Properties predicted by machine learning.

[ML-r2SCAN+U and HSE06] BaZnCr₂P₆O₁₉ [#85]: low-frequency dielectric constant = 7.2
[ML-r2SCAN+rVV10] GdBe4GaAs4Se [Pm]: low-frequency dielectric constant = 15.2
[ML-r2SCAN+U, with HSE06's ε∞] Cs₂Ni₂W₃O₁₂ [#15]: low-frequency dielectric constant = 7.3
[ML-r2SCAN] K₂P₂O₅F₂ [#15]: low-frequency dielectric constant = 4.87
[ML-HSE06] NaSbO3 [R3c]: low-frequency dielectric constant = 11.8
[ML-r2SCAN+U and HSE06] TiN₂ [#2]: low-frequency dielectric constant = 28.4
[ML-r2SCAN+U, with HSE06's ε∞] CuCo₂O₄ [#141]: low-frequency dielectric constant = 11.7
[ML-r2SCANh] MgBi₂O₄ [#199]: low-frequency dielectric constant = 19.3
[ML-r2SCAN] Nd₂BeY₂O₇ [#4]: low-frequency dielectric constant = 18.6
[ML-r2SCAN] Na₁₀YbSn₁₂ [#217]: low-frequency dielectric constant = 19.2
[ML-r2SCAN] Sr₂Ca₇InAgH₆F₁₆ [#2]: low-frequency dielectric constant = 9.9
[ML-r2SCAN and r2SCAN+rVV10] SrAl₂S₄ [#66]: low-frequency dielectric constant = 7.8
[ML-r2SCAN] BiMgSe(AsSe₄) [#2]: low-frequency dielectric constant = 16.9
[ML-r2SCAN] Sr₂Li₆Zn₃Ag₄Ge₅S₂₀ [#2]: low-frequency dielectric constant = 11.1
[ML-HSE06] CaDy₂Se₄ [#122]: low-frequency dielectric constant = 20.8
[ML-r2SCAN] Sr₃ZrO₅ [#26]: low-frequency dielectric constant = 20.5
[ML-HSE06] CaOs2O6 [Pmc21]: low-frequency dielectric constant = 32.8
[ML-r2SCAN+U and HSE06] LaCuGaO₄(O₂) [#1]: low-frequency dielectric constant = 12.4
[ML-r2SCAN and r2SCAN+rVV10] Ca₂BeBiSb [#36]: low-frequency dielectric constant = 17.5
[ML-r2SCAN] ordered CaHf₀.₅Zr₀.₅N₂ [#99]: low-frequency dielectric constant = 37.6
[ML-r2SCAN and r2SCAN+rVV10] Bi2HgF12 [P-1]: low-frequency dielectric constant = 6.50
[ML-r2SCAN] Pr₄Ge₂O₇Se₃ [#141]: low-frequency dielectric constant = 19.5
[ML-r2SCAN] Cs₂NpF₆ [#164]: low-frequency dielectric constant = 7.6
[ML-r2SCAN] La₃AgO₅ [#12]: low-frequency dielectric constant = 18.8
[ML-r2SCAN] Ag₂MgGeTe₄ [#82]: low-frequency dielectric constant = 12.1
[ML-r2SCAN] Ba₃Bi₂TeO₉ [#165]: low-frequency dielectric constant = 34.0
[ML-r2SCAN] Li₃CdSbO₅ [#2]: low-frequency dielectric constant = 13.6
[ML-r2SCAN] TlAsF₆ [#148]: low-frequency dielectric constant = 9.6
[ML-r2SCAN+rVV10] SrHgF₄ [#36]: low-frequency dielectric constant = 11.4
[ML-r2SCAN] GaBN₂ [#3]: low-frequency dielectric constant = 8.8
[ML-r2SCAN+U, with HSE06's ε∞] K5Co7O12 [P1]: low-frequency dielectric constant = 9.9
[ML-r2SCAN and r2SCAN+rVV10] ordered In₀.₇₅Al₀.₂₅Sb [#121]: low-frequency dielectric constant = 15.2